Learned estimates of DFT results for real and hypothetical materials.

At the ML-DFT-r2SCAN level, a (001)-oriented magnesium gallate surface (Pnma, no. 62) shows a valence band maximum below the vacuum level of 6.86 eV.
At the ML-DFT-HSE06 level, the As vacancy in CaGeAs2 (I-42d, no. 122) (remark: further charges may be stable) shows a (+1/0) defect level above the top of the valence band of 0.31 eV.
According to ML-DFT-r2SCAN, a (111)-oriented Hf6TiC8 surface (Fm-3m, no. 225) has a CO adsorption energy (r2SCAN) of -2.68 eV.
At the ML-r²SCAN+D3 level, non-crystalline Sb15Si16Se69 (remark: a learned potential made the glass) shows an energy of formation of -0.26 eV atom⁻¹.
At the ML model of the study of a defect (r²SCAN+rVV10, against HSE06's band edges) level, P at an interstitial site in indium monoselenide (P6_3/mmc, no. 194) (remark: further charges may be stable) shows a formation energy of the defect with the Fermi level at mid-gap, under growth conditions that favour it of 2.19 eV.
At the ML-DFT-HSE06 level, MnPt3Cr2(PO4)6 (P1, no. 1) shows a predicted band gap E_g of 1.80 eV.
At the ML-DFT-r2SCAN level, SnGeS3 (Pnma, no. 62) shows a r2SCAN electronic dielectric constant of 7.44.
At the ML-DFT-HSE06 level, a (100)-oriented Ba3AlHO4 surface (I4/mcm, no. 140) (from the bulk band edges) shows a valence band maximum below the vacuum level of 3.39 eV.
At the ML-r²SCAN+U level, CaMg5Mn2V2Ni2O16 (Cm, no. 8) (remark: without LO-TO splitting) shows a maximum zone-center phonon frequency (no LO-TO splitting) of 786 cm^-1.
According to ML-DFT-r2SCAN, a (0001)-oriented barium zirconium borate surface (R-3c, no. 167) has a valence band maximum below the vacuum level of 4.25 eV.
According to ML-DFT-r2SCAN, CaYNi2As2 (P-3m1, no. 164) has a B_0 of 95 GPa.
According to ML-DFT-r2SCAN, a (100)-oriented CaGa2H surface (Im-3, no. 204) has a hydrogen adsorption energy calculated with the r²SCAN functional of -0.36 eV.
According to ML-DFT-r2SCAN, Eu on Ga2AsP(001) has an energy per unit interface area of -2.79 J m-2.
At the ML-DFT-r2SCAN level, a (10-12)-oriented Ti3Mn2Ru surface (P-3m1, no. 164) shows a vacuum work function of 4.32 eV.
At the ML-r²SCAN with HSE06 band edges level, substitutional C on the N site in monopotassium phosphoramidate (P6_3, no. 173) (remark: further charges may be stable) shows a (0/-1) defect level above the top of the valence band of 2.65 eV.
According to ML-DFT-r2SCAN, ScTaCo2As2 (P-4m2, no. 115) has a shear modulus G of 96 GPa.
According to an ML model of a dielectric-dependent hybrid + SOC, β-In0.5Ga1.5O3/β-Ga2O3 on β-Al1.25In0.25Ga0.5O3(010) (remark: this method failed a lab check) has a barrier height for electrons going from the first layer to the second layer of 0.55 eV.
According to ML-DFT-r2SCAN, gallium nitride (000-1) covered by palladium monosilicide has an energy per unit interface area of 1.17 J m-2.
According to ML-r²SCAN with HSE06 band edges, silicon(100) covered by NbCr2 (remark: this method failed a lab check) has an n-type Schottky barrier of 0.45 eV.
At the ML-DFT-r2SCAN level, the neutral O vacancy in Sr3CuO2(O2)2 (R-3c, no. 167) (O-rich) shows a formation enthalpy of -0.11 eV.
At the ML-r²SCAN+rVV10 level, Ga3AsS3 (Pmn2_1, no. 31) (remark: without LO-TO splitting) shows a maximum zone-center phonon frequency (no LO-TO splitting) of 394 cm^-1.
At the ML-DFT-r2SCAN level, the (111) surface of Sr4Zn3Ge3O13 (P-43n) shows an E_surf of 0.93 J m-2.
According to ML-DFT-r2SCAN, Sc and Hf on each other's sites in ScHfN2 (P4/mmm) (charge: 0) has a close anti-site pair energy of -0.18 eV.
According to ML-DFT-r2SCAN, a (10-10)-oriented Ti10Al3As3 surface (P-62m, no. 189) has a vacuum work function of 4.41 eV.
At the ML-DFT-r2SCAN level, a (10-14)-oriented BaNi(SeO3)2 surface (R-3, no. 148) shows a valence band maximum below the vacuum level of 5.78 eV.
At the ML-r²SCAN+rVV10 level, Al2AmBr8 (Amm2, no. 38) shows a shear modulus G of 6.0 GPa.
At the ML-r²SCAN+rVV10 level, magnesium sulfide (100)/cobalt distannide (101) (remark: this method failed a lab check) shows a W_sep of 0.47 J m-2.
According to ML-DFT-r2SCAN, a dilute Sb impurity in aluminum (Fm-3m, no. 225) has an E_sol relative to the pure solute element of 1.37 eV.
According to ML-r²SCAN+rVV10, non-crystalline 83MgO–12SnO2–5TiO2 (mol%) (remark: a learned potential made the glass) has a density of 3.69 g cm⁻³.
According to ML-r²SCAN with HSE06 band edges, N-terminated diamond(100) covered by TiFe (remark: this method failed a lab check) has an n-type Schottky barrier of 3.47 eV.
At the ML-DFT-r2SCAN level, CaAl2SiAs4 (Pmn2_1, no. 31) (at 300 K) shows an isotope-pure lattice thermal conductivity (LTC) of 4.8 W/mK.
According to ML-DFT-r2SCAN, Ca3Ce2PuO9 (C2/m, no. 12) has a formation energy of -3.47 eV atom⁻¹.